formula	symmetry	method	stiffness matrix element C$_{13}$ [GPa]
BaHf2Zn2GaAu6	R-3m	ML-DFT-r2SCAN	64
ZnBi$_4$Se$_3$	I4/mmm, tetragonal	ML-r²SCAN+rVV10	28
Au$_3$Ni$_3$Y	I4/mmm, tetragonal	ML-DFT-r2SCAN	116
SeCdO$_4$	C2/m, monoclinic	ML-r²SCAN+U	43
Co$_3$YSi$_7$	R-3c, rhombohedral	ML-DFT-r2SCAN	78
AlLa$_2$Te	Cmcm, orthorhombic	ML-r²SCAN+rVV10	43
Au4Ge3P5	Pc	ML-DFT-r2SCAN	69
NbMg$_2$N$_3$	C2/c, monoclinic	ML-DFT-r2SCAN	83
Zn$_4$AgTi	P6/mmm, hexagonal	ML-DFT-r2SCAN	55
MgGa2Te4	R-3m	ML-r²SCAN+rVV10	11
PdGe2O6	P-31m	ML-DFT-r2SCAN	130
Co$_6$LuGe$_4$Si$_2$	P6/mmm, hexagonal	ML-DFT-r2SCAN	100
Mo$_2$Fe$_{10}$Ga$_3$	Pnma, orthorhombic	ML-DFT-r2SCAN	103
Al$_8$Pd$_2$Sr	C2/m, monoclinic	ML-DFT-r2SCAN	51
CuP3O9	Cc	ML-r²SCAN and HSE06	42
Al$_3$Co$_4$Ru	P4/mmm, tetragonal	ML-DFT-r2SCAN	146
GaNi$_9$Nb$_2$	P4/mmm, tetragonal	ML-DFT-r2SCAN	177
Ti$_3$Sb$_6$Te$_2$Se$_4$	Amm2, orthorhombic	ML-r²SCAN+rVV10	17
C$_4$H$_7$BrN$_2$Na$_2$O$_4$S	Imma, orthorhombic	ML-r²SCAN+rVV10	17
As2SeS2	P21/c	ML-r²SCAN+rVV10	13
Ca2Cu2Pt3	C2/m	ML-DFT-r2SCAN	72
Fe$_{15}$Mn$_2$Pu$_2$	R-3m, rhombohedral	ML-DFT-r2SCAN	78
Ho$_5$Se$_7$	C2/m, monoclinic	ML-DFT-r2SCAN	48
Pd$_3$ZrSr$_2$Sb$_4$	P-4m2, tetragonal	ML-DFT-r2SCAN	63
Sn$_2$SrNb$_5$	I4/mcm, tetragonal	ML-DFT-r2SCAN	63
TiY$_2$	Pnma, orthorhombic	ML-DFT-r2SCAN	29
SrP$_7$	P2$_1$/c, monoclinic	ML-DFT-r2SCAN	21
Sc$_2$Sr$_2$Se$_5$	Cmc2$_1$, orthorhombic	ML-r²SCAN+rVV10 and r²SCAN	33
MoCo$_3$GaIn$_4$Mn	P1, triclinic	ML-DFT-r2SCAN	67
Sr6Ti2VO15	P61	ML-DFT-r2SCAN	56
GaNb$_5$	Cmmm, orthorhombic	ML-DFT-r2SCAN	141
GaRh$_4$V$_3$	P4/mmm, tetragonal	ML-DFT-r2SCAN	182